# Approximate values from a learned model for possibly hypothetical materials

ML-DFT-r2SCAN run on LaCo5Ge3 (space group Cmcm), Co–La antisite pair, charge: 0 finished: energy required to interchange two atoms on nearby lattice sites = 3.78 eV
ML-DFT-r2SCAN run on Sr3Cu2Cd2P4 (space group I-4), Cu–Sr antisite pair, charge: 0 finished: energy required to interchange two atoms on nearby lattice sites = 2.97 eV
ML-DFT-r2SCAN run on magnesium silicon nitride (space group Pna21), Si–Mg antisite pair, charge: 0 finished: energy required to interchange two atoms on nearby lattice sites = 3.45 eV
ML-DFT-r2SCAN run on Nb2Te4O13 (space group P42/mcm), Nb and Te on each other's sites, charge: 0 finished: energy required to interchange two atoms on nearby lattice sites = 2.24 eV
ML-DFT-r2SCAN run on Cu2Ni2TeN (space group P-4m2), N and Ni on each other's sites, charge: 0 finished: energy required to interchange two atoms on nearby lattice sites = 3.25 eV
ML-DFT-r2SCAN run on zirconium silicon sulfide (space group P4/nmm), Si–Zr antisite pair, charge: 0 finished: energy required to interchange two atoms on nearby lattice sites = 5.26 eV
ML-DFT-r2SCAN run on SrNbVO6 (space group P21212), Nb–Sr antisite pair, charge: 0 finished: energy required to interchange two atoms on nearby lattice sites = 4.35 eV
ML-DFT-r2SCAN run on Sc2Hf2O7 (space group Fd-3m), Hf and Sc on each other's sites, charge: 0 finished: energy required to interchange two atoms on nearby lattice sites = 0.61 eV
ML-DFT-r2SCAN run on Y3Mg5In7Ag4 (space group Pm-3m), In and Y on each other's sites, charge: 0 finished: energy required to interchange two atoms on nearby lattice sites = 1.44 eV
ML-r2SCAN+rVV10 run on SrGaAlSe4 (space group P4/nbm), Al–Ga antisite pair, charge: 0 finished: energy required to interchange two atoms on nearby lattice sites = 0.08 eV
ML-r2SCAN+U run on CoSbO4 (space group Cmcm), Co–Sb antisite pair, charge: 0 finished: energy required to interchange two atoms on nearby lattice sites = 1.58 eV
ML-DFT-r2SCAN run on Sc6Co2Sn (space group Immm), Co–Sc antisite pair, charge: 0 finished: energy required to interchange two atoms on nearby lattice sites = 2.53 eV
ML-DFT-r2SCAN run on CoAuTe4 (space group C2/m), Co–Au antisite pair, charge: 0 finished: energy required to interchange two atoms on nearby lattice sites = 0.39 eV
ML-DFT-r2SCAN run on Ba5Ta4O14 (space group Cmmm), Ba–Ta antisite pair, charge: 0 finished: energy required to interchange two atoms on nearby lattice sites = 6.09 eV
ML-DFT-r2SCAN run on LuSbO4 (space group C2/c), Lu–Sb antisite pair, charge: 0 finished: energy required to interchange two atoms on nearby lattice sites = 2.49 eV
ML-DFT-r2SCAN run on CaCu2NiF10 (space group C2/c), Cu–Ni antisite pair, charge: 0 finished: energy required to interchange two atoms on nearby lattice sites = 0.46 eV
ML-DFT-r2SCAN run on Y6C2AsSe3 (space group C2/m), Y–C antisite pair, charge: 0 finished: energy required to interchange two atoms on nearby lattice sites = 8.22 eV
ML-DFT-r2SCAN run on Cs2KNp3O12 (space group R-3m), Cs–K antisite pair, charge: 0 finished: energy required to interchange two atoms on nearby lattice sites = 0.65 eV
ML-DFT-r2SCAN run on CuGa2O(MoO3)3 (space group Pmna), Cu–Ga antisite pair, charge: 0 finished: energy required to interchange two atoms on nearby lattice sites = 0.37 eV
ML-DFT-r2SCAN run on La2Mn2O3Te2 (space group I4/mmm), La–Mn antisite pair, charge: 0 finished: energy required to interchange two atoms on nearby lattice sites = 3.15 eV
ML-r2SCAN+U run on iron orthotantalate (space group I41/a), Ta–Fe antisite pair, charge: 0 finished: energy required to interchange two atoms on nearby lattice sites = 1.12 eV
ML-DFT-r2SCAN run on LaSc3O6 (space group C2), La–Sc antisite pair, charge: 0 finished: energy required to interchange two atoms on nearby lattice sites = 0.84 eV
ML-r2SCAN+rVV10 run on TiW2O8 (space group P-1), W–Ti antisite pair, charge: 0 finished: energy required to interchange two atoms on nearby lattice sites = 1.46 eV
ML-DFT-r2SCAN run on Ta9VO25 (space group I-4), Ta–V antisite pair, charge: 0 finished: energy required to interchange two atoms on nearby lattice sites = 1.36 eV
ML-DFT-r2SCAN run on Hf3SbN4 (space group Pm-3m), Hf and Sb on each other's sites, charge: 0 finished: energy required to interchange two atoms on nearby lattice sites = 0.63 eV
ML-DFT-r2SCAN run on CrMn3Se (space group Pnma), Cr–Mn antisite pair, charge: 0 finished: energy required to interchange two atoms on nearby lattice sites = 0.32 eV
ML-DFT-r2SCAN run on CuIn2S4 (space group I-4), In and Cu on each other's sites, charge: 0 finished: energy required to interchange two atoms on nearby lattice sites = 0.37 eV
ML-DFT-r2SCAN run on ScAuSb (space group F-43m), Sb–Sc antisite pair, charge: 0 finished: energy required to interchange two atoms on nearby lattice sites = 2.30 eV
ML-DFT-r2SCAN run on HfSn2 (space group P6222), Hf and Sn on each other's sites, charge: 0 finished: energy required to interchange two atoms on nearby lattice sites = 2.57 eV
ML-r2SCAN+rVV10 run on ordered CaSr2Mg0.5Zn0.5 (space group I-4m2), Mg–Zn antisite pair, charge: 0 finished: energy required to interchange two atoms on nearby lattice sites = -0.11 eV
ML-DFT-r2SCAN run on NbTlSn (space group F-43m), Nb and Sn on each other's sites, charge: 0 finished: energy required to interchange two atoms on nearby lattice sites = 2.18 eV
ML-DFT-r2SCAN run on Bi4Ta2O11 (space group P-1), Bi–Ta antisite pair, charge: 0 finished: energy required to interchange two atoms on nearby lattice sites = 2.14 eV